Surrogate-model predictions

Task: estimate the surrogate HSE06 result for the F-La pair (F(i)–La(Hf)) in monoclinic HfO2 (space group P2_1/c) (remark: shallow levels aren't counted).
Answer: transition level above valence band (0/-2) 1.69 eV

Task: estimate the ML-HSE06 result for the Na-C pair (Na(i)–C(O)) in beta-Ga2O3 (space group C2/m) (remark: shallow levels aren't counted).
Answer: transition level above valence band (+3/+1) 1.96 eV

Task: estimate the ML-predicted HSE06 result for the Zn-Be pair (Zn(Si)–Be(Si)) in diamond cubic Si (remark: shallow levels aren't counted).
Answer: transition level above valence band (-1/-2) 0.58 eV

Task: estimate the ML-estimated HSE06 result for the Hf-Fe pair (Hf(Mg)–Fe(Mg)) in periclase (MgO) (remark: shallow levels aren't counted).
Answer: transition level above valence band (-1/-2) 6.53 eV

Q: What does ML-estimated HSE06 give for the Na-As pair (Na(i)–As(O)) in alpha-quartz SiO2 (remark: shallow levels aren't counted)?
A: The transition level above valence band (0/-2) is 7.23 eV.

Task: estimate the ML-estimated HSE06 result for the Li-C pair (Li(Zr)–C(Zr)) in monoclinic ordered Hf0.5Zr0.5O2 (space group Pc) (chemically ordered alloy) (remark: shallow levels aren't counted).
Answer: transition level above valence band (-3/-5) 4.82 eV

Q: What does estimated HSE06 give for a defect pair of vanadium substituting for Si and Be substituting for Si in 4H-SiC (space group P6_3mc) (remark: shallow levels aren't counted)?
A: The transition level above valence band (-1/-2) is 1.96 eV.

Q: What does estimated HSE06 give for the Mn-Li pair (Mn(i)–Li(Ga)) in cubic GaAs (remark: shallow levels aren't counted)?
A: The transition level above valence band (0/-1) is 1.03 eV.